Predictions of a model fitted to DFT for known or invented materials (not first-principles results)

When Cu3V on top of Al2O3 is calculated with ML-DFT-r2SCAN (remark: a learned potential made the glass; this method failed a lab check), the effective metal work function is 4.07 eV.
When Hf3Sc on top of SiO2 is calculated with ML-DFT-r2SCAN (remark: a learned potential made the glass; this method failed a lab check), the effective metal work function is 3.52 eV.
When AlTc on top of Al2O3 is calculated with ML-DFT-r2SCAN (remark: a learned potential made the glass; this method failed a lab check), the effective metal work function is 3.95 eV.
When crystalline Mo3NbN4 on top of Al2O3 is calculated with ML-DFT-r2SCAN (remark: a learned potential made the glass; this method failed a lab check), the effective metal work function is 3.59 eV.
We ran ML-DFT-r2SCAN on TaSi on top of HfO2, with 4.5 O/nm² at the interface (remark: a learned potential made the glass; this method failed a lab check) and found that its effective metal work function is 4.36 eV.
When MoW on top of SiO2 is calculated with ML-DFT-r2SCAN (remark: a learned potential made the glass; this method failed a lab check), the effective metal work function is 4.05 eV.
When crystalline ScZr on top of ZrO2, with 4.5 O/nm² at the interface is calculated with ML-DFT-r2SCAN (remark: a learned potential made the glass; this method failed a lab check), the effective metal work function is 3.43 eV.
When crystalline PdHf on top of ZrO2 is calculated with ML-DFT-r2SCAN (remark: a learned potential made the glass; this method failed a lab check), the effective metal work function is 3.64 eV.
We ran ML-DFT-r2SCAN on TaN on top of SiO2 (remark: a learned potential made the glass; this method failed a lab check) and found that its effective metal work function is 3.96 eV.
When Cu3Mo on top of ZrO2 is calculated with ML-DFT-r2SCAN (remark: a learned potential made the glass; this method failed a lab check), the effective metal work function is 4.04 eV.
We ran ML-DFT-r2SCAN on crystalline Hf3Ti on amorphous Al2O3 with 2 O/nm² between them (remark: a learned potential made the glass; this method failed a lab check) and found that its effective metal work function is 3.60 eV.
When largely disordered TlMg on top of HfO2 is calculated with ML-DFT-r2SCAN (remark: a learned potential made the glass; this method failed a lab check), the effective metal work function is 3.39 eV.
We ran ML-DFT-r2SCAN on crystalline Nb3ZrN4 on top of HfSiO4 (remark: a learned potential made the glass; this method failed a lab check) and found that its effective metal work function is 4.28 eV.
We ran ML-DFT-r2SCAN on PbY on top of HfO2 (remark: a learned potential made the glass; this method failed a lab check) and found that its effective metal work function is 3.31 eV.
We ran ML-DFT-r2SCAN on crystalline Zr3IrN4 on top of Al2O3 (remark: a learned potential made the glass; this method failed a lab check) and found that its effective metal work function is 4.17 eV.
When Ti3Cu on top of HfSiO4 is calculated with ML-DFT-r2SCAN (remark: a learned potential made the glass; this method failed a lab check), the effective metal work function is 3.95 eV.